Q: What does ML-DFT (r2SCAN) give for hexagonal TiNiCo in P-6m2?
A: The predicted band gap is 0.00 eV.